Estimates, from a fitted model

For each compound: ML-estimated lattice component of the thermal conductivity [W/(m K)]; ML-estimated volume per atom [Å³]
Ca0.0368Ba0.8832Fe4Sb12.04: 1.89 23
Zn1.59Cd1.41P2: 1.58 20
Ce7Si2Hg4: 1.62 28
Cu0.83Ag0.17InTe2: 2.53 30
R-3m CaSrS2: 7.9 25
YbRu2Si2: 9.3 16.2
Ca5Ga2Sb6: 1.20 29
LuBi0.05Ge1.95: 2.12 19.8
N0.1Ni0.9CoP: 4.95 11.0
Ce2CuN: 5.8 20
K1.7Na0.3TeS3: 0.62 29
TlAsTe2: 0.63 31
CsBaB3S6: 0.57 25
Fm-3m TaNbRe2: 35.9 15.9
TaPdP0.98Si0.02: 5.2 14.5
Pnma Cu0.01Bi1.96Sb0.04S3: 0.93 25